Surrogate-model predictions

Q: What does estimated DFT-HSE06 give for Ni on Al's site next to Sc on Al's site in θ-Al2O3 (C2/m)?
A: The binding energy (positive means attraction) for neutral pair from neutral constituents is 0.05 eV.

Q: What does ML-predicted DFT-HSE06 give for a pair made of Ga at the O position and interstitial Co (Ga_O–Co_i) in alpha-quartz germanium(IV) oxide?
A: The binding energy (positive means attraction) for (Ga_O-Co_i)^1+ from Ga_O^0 + Co_i^1+ is 1.75 eV.

Task: estimate the estimated DFT-HSE06 result for a pair made of Sc at the Zr position and W at the Zr position (ScZr–WZr) in baddeleyite (zirconium(IV) oxide) (remark: shallow levels aren't counted).
Answer: transition level ε(2−/1−) measured from the VBM 5 eV

Q: What does surrogate DFT-HSE06 give for a pair made of a Te substitutional and interstitial Co (Te_Ge–Co_i) in germanium (Ge)?
A: The binding energy (positive means attraction) for Fermi level at the conduction band minimum is -0.12 eV.

Task: estimate the surrogate DFT-HSE06 result for Br on O's site next to Zn on Hf's site in HfZrO4 (Pc) (an ordered alloy).
Answer: binding energy (positive means attraction) for (Br_O-Zn_Hf)^3+ from Br_O^3+ + Zn_Hf^0 2 eV

Q: What does estimated DFT-HSE06 give for a pair made of La at the Hf position and Na at the Hf position (LaHf–NaHf) in ferroelectric orthorhombic hafnium(IV) oxide?
A: The binding energy (positive means attraction) for (La_Hf-Na_Hf)^2- from La_Hf^1- + Na_Hf^1- is 0.38 eV.

Q: What does surrogate DFT-HSE06 give for a pair made of Br at the C position and Y at the C position (BrC–YC) in 4H-carborundum?
A: The binding energy (positive means attraction) for (Br_C-Y_C)^2+ from Br_C^3+ + Y_C^1- is 1.55 eV.

Q: What does surrogate DFT-HSE06 give for a pair made of Sc at the Ga position and Ta at the Ga position (ScGa–TaGa) in beta-gallium sesquioxide (No. 12) (remark: shallow levels aren't counted)?
A: The transition level ε(0/1+) measured from the VBM is 3.82 eV.

Q: What does surrogate DFT-HSE06 give for W_i migration in gallium monoarsenide (GaAs) (charge state +3)?
A: The migration barrier is 1.76 eV.

Task: estimate the ML-estimated DFT-HSE06 result for a pair made of Be at the Si position and Cu at the Si position (BeSi–CuSi) in alpha-quartz silicon(IV) oxide.
Answer: binding energy (positive means attraction) for (Be_Si-Cu_Si)^4- from Be_Si^2- + Cu_Si^2- -1.84 eV

Q: What does ML-estimated DFT-HSE06 give for a pair made of a Be substitutional and interstitial Cr (Be_Si–Cr_i) in elemental silicon (Si)?
A: The binding energy (positive means attraction) for (Be_Si-Cr_i)^0 from Be_Si^2- + Cr_i^1+ + h⁺ is 1.59 eV.

Task: estimate the ML-DFT-HSE06 result for a pair made of C at the N position and P at the N position (CN–PN) in c-boron nitride (remark: shallow levels aren't counted).
Answer: transition level ε(1+/2+) measured from the VBM 0.08 eV

Task: estimate the ML-predicted DFT-HSE06 result for Be on Ti's site next to Ca on Ti's site in anatase TiO2 (I41/amd).
Answer: binding energy (positive means attraction) for (Be_Ti-Ca_Ti)^4- from Be_Ti^2- + Ca_Ti^2- -0.12 eV

Task: estimate the ML-DFT-HSE06 result for a pair made of As at the N position and Hf at the Ga position (AsN–HfGa) in gallium mononitride (GaN).
Answer: binding energy (positive means attraction) for Fermi level in the middle of the gap -0.17 eV

Q: What does estimated DFT-HSE06 give for a pair made of interstitial C and interstitial F (C_i–F_i) in 2H-tungsten(IV) selenide (remark: shallow levels aren't counted)?
A: The transition level ε(0/1+) measured from the VBM is 1.08 eV.

Task: estimate the ML-DFT-HSE06 result for a pair made of In at the Al position and O at the N position (InAl–ON) in aluminium nitride (AlN).
Answer: binding energy (positive means attraction) for (In_Al-O_N)^1- from In_Al^0 + O_N^1- 1.22 eV

Q: What does estimated DFT-HSE06 give for a pair made of Ni at the Ga position and interstitial N (Ni_Ga–N_i) in gallium monophosphide (GaP) (remark: shallow levels aren't counted)?
A: The transition level ε(2−/1−) measured from the VBM is 1.54 eV.

Task: estimate the ML-predicted DFT-HSE06 result for a pair made of Al at the La position and interstitial Fe (Al_La–Fe_i) in hexagonal lanthanum sesquioxide (No. 164).
Answer: binding energy (positive means attraction) for (Al_La-Fe_i)^1- from Al_La^1- + Fe_i^0 0.63 eV